Approximate values: calculated results with some random noise added.

Note on the Ga_Si–Sc_Si complex in 4H-SiC: pairing energy (neutral pair from neutral constituents, positive = bound) with approximate HSE06 hybrid DFT is 0.40 eV.
The approximate HSE06 hybrid DFT value of the pairing energy (neutral pair from neutral constituents, positive = bound) for the Au_Si–Mnᵢ complex in diamond cubic Si is about 1.91 eV.
For B on Ga's site next to Si on Ga's site in zinc-blende GaAs (F-43m), the approximate HSE06 hybrid DFT pairing energy (neutral pair from neutral constituents, positive = bound) is 0.09 eV.
Within the approximate HSE06 hybrid DFT approximation, the pairing energy (neutral pair from neutral constituents, positive = bound) for the Cl_O–Sc_Zr complex in monoclinic ZrO₂ takes the value 4.96 eV.
Approximate HSE06 hybrid DFT puts the pairing energy (neutral pair from neutral constituents, positive = bound) for the N_C–N_C complex in 3C-SiC at about -0.53 eV.
Method: approximate HSE06 hybrid DFT; property: pairing energy (neutral pair from neutral constituents, positive = bound); structure: the Al_Ga–Al_Ga complex in wurtzite GaN; value: about 0.33 eV.
For reference, the approximate HSE06 hybrid DFT pairing energy (neutral pair from neutral constituents, positive = bound) for the C_O–V_O complex in m-HfO₂ is about 3.53 eV.
Approximate HSE06 hybrid DFT predicts the pairing energy (neutral pair from neutral constituents, positive = bound) for the Be_In–Hᵢ complex in zinc-blende InP (F-43m) to be 2.5 eV.
The approximate HSE06 hybrid DFT prediction for the pairing energy (neutral pair from neutral constituents, positive = bound) of the Sb_Sn–Sb_Sn complex in rutile SnO₂ (P4₂/mnm) is -0.9 eV.
With exchange and correlation described by approximate HSE06 hybrid DFT, the pairing energy (neutral pair from neutral constituents, positive = bound) for the Be_Si–Hᵢ complex in 4H-SiC is about 4.3 eV.
We report the approximate HSE06 hybrid DFT pairing energy (neutral pair from neutral constituents, positive = bound) for the Be_C–Hᵢ complex in C (Fd-3m) as 4.6 eV.
For the P_Si–Sn_Ge complex in zinc-blende Si₀.₅Ge₀.₅ (an ordered alloy) (remark: P_Si–Sn_Ge(+1) can rearrange into a lower defect; P_Si(+1) can rearrange into a lower defect; Sn_Ge(0) can rearrange into a lower defect), approximate HSE06 hybrid DFT gives the pairing energy (neutral pair from neutral constituents, positive = bound) as about -0.58 eV.
Going by approximate HSE06 hybrid DFT, the pairing energy (neutral pair from neutral constituents, positive = bound) for the Nb_Hf–Fᵢ complex in monoclinic HfO₂ (P2₁/c) (remark: Nb_Hf–F_i can rearrange into a lower defect; the host may rearrange around F_i(0); F_i can rearrange into a lower defect) should be 2.40 eV.
Turning to the Al_Hf–Ga_Hf complex in ordered Hf₀.₅Zr₀.₅O₂ (Pc, an ordered alloy) (remark: the host may rearrange around Al_Hf–Ga_Hf(0)), the approximate HSE06 hybrid DFT pairing energy (neutral pair from neutral constituents, positive = bound) amounts to about 1.24 eV.
The entry for the F_O–V_O complex in B4 ZnO records the approximate HSE06 hybrid DFT pairing energy (neutral pair from neutral constituents, positive = bound) as 0.22 eV.
Going by approximate HSE06 hybrid DFT, the pairing energy (neutral pair from neutral constituents, positive = bound) for Lu on Hf's site next to S on O's site in monoclinic HfO2 (P21/c) (remark: a level of Lu_Hf–S_O may be missing) should be about 1.48 eV.
The pairing energy (neutral pair from neutral constituents, positive = bound) obtained with approximate HSE06 hybrid DFT for the B_N–Si_B complex in h-BN (P6₃/mmc) is about 2.47 eV.
